ML-DFT-r2SCAN predicts that the (114) face of In7KAs6Te2 in P-4m2, #115 has an ionization potential of 4.84 eV.
ML-DFT-r2SCAN predicts that the (100) face of BeLi2SiC2 in I-42d, #122 has an ionization potential of 3.10 eV.
ML-r2SCAN+U gives the (021) face of UPu2Na6O12 in Pbam, #55 an ionization potential of 4.71 eV.
ML-DFT-r2SCAN gives the (001) face of HgSr2S3 in Pnma, #62 an ionization potential of 4.97 eV.
ML-DFT-r2SCAN gives the (42-1) face of AlAsO3 in C2/c, #15 an ionization potential of 6.49 eV.
ML-r2SCAN+rVV10 predicts that the (12-32) surface of SnGeSe2 in R3m has an ionization potential of 4.54 eV.
ML-DFT-r2SCAN gives the (21-31) face of TcSc6O12 in R-3, #148 an ionization potential of 5.30 eV.
ML-r2SCAN+rVV10 gives the (110) face of SnRb2Te4 in Pnma, #62 an ionization potential of 4.25 eV.